Estimates for ideal, clean interfaces

At the ML-r²SCAN+rVV10 level, the face-centered cubic Ag (110)/tetragonal ZrH2 (101) interface shows a work of separation of 1.87 J/m².
At the ML-r²SCAN+rVV10 level, a film of La (111) on VN (001) (remark: this method has passed no lab check, and failed one on pairs that react) shows a work of separation of 2.16 J/m².